Crystal  Symmetry  Functional  Result
AlNb4Te8  R3m  ML-r2SCAN+rVV10  K 61 GPa
YCoO3  R32  ML-r²SCAN  Young's modulus E 228 GPa
Y6Lu4Au15  P2/m  ML-r²SCAN  largest intraband plasma frequency 3.78 eV
In0.1875Al0.25Ga0.5625As/Al0.125Ga0.875As0.875P0.125 heterojunction on a (001) GaAs substrate  -  ML-HSE06 + spin-orbit coupling  predicted band gap E_g of In0.1875Al0.25Ga0.5625As 1.43 eV